Values estimated by a neural network for possibly hypothetical materials (not simulated directly):

Calculations on HfBe2F8 (P-4n2) with ML-HSE06 yield a predicted band gap of 9.56 eV.
With ML-HSE06, we obtain for TiBeSi3 (Pmmm) a predicted band gap of 0.00 eV.
Calculations on SnBa4Sr8Ge7O4S24 (Cm) with ML-HSE06 yield a predicted band gap of 3.60 eV.
Calculations on Bi2Sr6AsP (P-1) with ML-HSE06 yield a predicted band gap of 1.04 eV.
With ML-HSE06, we obtain for Na2ScSbS4 (P2/m) a predicted band gap of 1.83 eV.
With ML-GW (G0W0 from r2SCAN), we obtain for Pb3Mg12GeSe16 (I-43m) a predicted band gap of 2.48 eV.
Calculations on Ga2Cr3Ti2BO9 (Pm) with ML-HSE06 yield a predicted band gap of 0.70 eV.
Calculations on Al2HfO5 (Pbam) with ML-HSE06 yield a predicted band gap of 5.56 eV.